Machine-learning estimates, not calculations

P6₃/mmc Ti₂AlN (0001)/Pnma CsPbBr₃ (010) stack / surrogate r²SCAN+rVV10 (remark: this method failed a lab check: work of separation) / ideal work of separation (W_sep): 2 J/m^2
P-3m1 Ag2F(10-10) on I4mm Pb2ZrTiO6(110) [perovskite (100)] / surrogate r²SCAN+rVV10 (remark: this method failed a lab check: work of separation) / ideal work of separation (W_sep): 1.5 J/m^2